None of the values below was calculated or measured; each is a machine-learned estimate of what the named method would yield. Some random noise has been added.

In surrogate HSE06, the binding energy associated with the Se monovacancy with an extra O atom between lattice sites as its nearest neighbour in ZnSe (remark: all defects neutral) is 5.2 eV.
Property: neutral binding energy (referenced to the two isolated neutral defects, positive if pairing is favoured); system: an extra S atom between lattice sites directly beside substitutional H on the O site in HfSiO4 (I41/amd); surrogate HSE06 value: 4.11 eV.
Based on surrogate HSE06, the binding energy (neutral pair relative to its separate neutral parts, positive if bound) for one Se atom in place of a host F atom in the first coordination shell of Ba at a site normally held by Ca in fluorite CaF2 is estimated at about -0.7 eV.
In the case of In0.5Ga0.5As, with In and Ga in alternate (001) planes (the real alloy is mostly random) with Mo on the In sublattice sitting right next to Na on the In sublattice (remark: all defects neutral), the pair binding energy from surrogate HSE06 is about 1.02 eV.
Within the surrogate HSE06 approximation, the pair dissociation energy (energy needed to split the neutral pair into isolated neutral defects) for the nearest-neighbour pair of the O monovacancy and a single Si atom replacing La in hexagonal La2O3 takes the value 0.28 eV.
Applied to a single Ru interstitial as a nearest neighbour of Bi at a site normally held by Cu in cuprite Cu2O (remark: all defects neutral), surrogate HSE06 gives the defect-pair binding energy as about 1.82 eV.
System: the 1NN complex of Sb substituting for Cd with substitutional Ba on the Cd site in zinc-blende CdTe (remark: all defects neutral); functional: surrogate HSE06; defect-defect binding energy: about 0.69 eV.
We consider Hf at an interstitial site directly beside one Sn atom in place of a host B atom in zinc-blende BAs, for which the surrogate HSE06 neutral-pair binding energy is -0.2 eV.
The value we adopt for the surrogate HSE06 neutral complex binding energy of the 1NN complex of the Sb-on-O substitution with C at a site normally held by Zr in ZrO2 (P21/c) is 2.8 eV.
Density functional theory with surrogate HSE06 puts the defect binding energy (pair and separate parts all uncharged, positive means bound) for Y on the Ca sublattice and the Be_Ca substitutional defect in adjacent positions in the fluorite CaF2 lattice at about 1.3 eV.
For a pair of adjacent defects in In2O3 (Ia-3) comprising the Zr_i defect and substitutional Mn on the In site, the surrogate HSE06 neutral binding energy (referenced to the two isolated neutral defects, positive if pairing is favoured) is 1.3 eV.
